Surrogate-model predictions

estimated HSE06 run on β-Ga2O3, one Re atom in place of a host Ga atom immediately neighbouring a single C atom replacing Ga finished: charge-conserving binding energy for C_Ga(+1) + Re_Ga(0) + e⁻ → C_Ga–Re_Ga(0) = 0.64 eV
surrogate HSE06 run on bixbyite In2O3 (space group Ia-3), Br_O-O_i pair finished: binding energy with the Fermi level at the host's own trapped hole's level = -0.87 eV
estimated HSE06 run on monoclinic HfO2, nitrogen atom occupying an oxygen site beside lutetium substituting for hafnium finished: charge-conserving binding energy for Lu_Hf(-1) + N_O(+5) → Lu_Hf–N_O(+4) = 1.4 eV
surrogate HSE06 run on α-Al2O3, one Sc atom in place of a host Al atom next to a single Ga atom replacing O finished: pair binding energy (Ga_O(-1) + Sc_Al(0) → Ga_O–Sc_Al(-1)) = 0.49 eV